1. amorphous Si₀.₉₅Mg₀.₀₅OxNy (N/(N+O) = 0.34): ML-r²SCAN+rVV10 (remark: a learned potential made the glass) mass density (ρ) 2.60 g/cm³
2. amorphous La₄Mo₃₀N₆₆: ML-r2SCAN meta-GGA (remark: a learned potential made the glass) mass density (ρ) 6.33 g/cm³
3. amorphous Ge₂₄S₄₆Te₃₀: ML-r²SCAN+rVV10 (remark: a learned potential made the glass) mass density (ρ) 3.80 g/cm³
4. amorphous Co₄₇Cr₃₃La₂₀: ML-r2SCAN meta-GGA (remark: a learned potential made the glass) mass density (ρ) 7.13 g/cm³